{"formula": "orthorhombic V3HfSi8", "sg": "No. 25", "xc": "ML-r²SCAN", "interband ε2 (0.5 eV)": 36.8}
{"formula": "tetragonal Fe9AgGa2", "sg": "No. 123", "xc": "ML-r²SCAN", "interband ε2 (0.5 eV)": 77}
{"formula": "orthorhombic Zr4Pt7Ga6", "sg": "No. 66", "xc": "ML-r²SCAN", "interband ε2 (0.5 eV)": 43.0}
{"formula": "orthorhombic Y2In3Ge3", "sg": "No. 47", "xc": "ML-r²SCAN", "interband ε2 (0.5 eV)": 96}
{"formula": "CeCoC2", "sg": "Amm2", "xc": "ML-r²SCAN", "interband ε2 (0.5 eV)": 18.9}
{"formula": "Y3TiPd2", "sg": "Immm", "xc": "ML-r²SCAN", "interband ε2 (0.5 eV)": 58}
{"formula": "orthorhombic LaMn2C2", "sg": "No. 70", "xc": "ML-r²SCAN", "interband ε2 (0.5 eV)": 44.9}
{"formula": "rhombohedral SrFe4CuSb2", "sg": "No. 166", "xc": "ML-r²SCAN", "interband ε2 (0.5 eV)": 35.0}